ML-r2SCAN+rVV10 with HSE06 band edges predicts that the 1L ZrS₃/Ti₂CCl₂ interface (remark: this method failed a lab check) has an n-type SBH of 0.23 eV. an ML model of the study of adsorption in HSE06 (starting from r2SCAN's structures) predicts that the (01-18) surface of Zr3TiN4 (R-3m) has a HSE06 adsorption energy of H of -0.35 eV. ML-r2SCAN gives Cs5RbRuTe2 (Amm2) a r2SCAN high-frequency relative permittivity of 4.84. ML-r2SCAN+rVV10 gives trigonal MgI₂(0001)/tetragonal MgF₂(100) (remark: this method failed a lab check) an ideal work of separation (W_sep) of 0.14 J/m^2. ML-r2SCAN predicts that BaRuI6 (Pmma) has a formation energy per atom of -0.80 eV atom⁻¹. ML-r2SCAN gives the (10-1) surface of SrHoCrRuO6 (P21) a surface energy of 1.57 J/m^2. ML-HSE06 gives substitutional arsenic on the tellurium site in RuTe₂ (ruthenium ditelluride) (Pnnm) (remark: further charges may be stable) a (-/0) charge transition level above the VBM of 0.00 eV. ML-r2SCAN+rVV10 predicts that the (11-20) surface of Zr2Ni (P63/mmc) has a work function Φ of 3.90 eV.